compound  space group  functional  remark  result
Rh(001) on Li-ended LiAlO2(101) (γ-LiAlO2 structure)  -  ML-r2SCAN+rVV10  this method failed a lab check  work of separation 0.99 J/m²
Ba2WO5  C2  ML-DFT-r2SCAN  -  static permittivity 14.1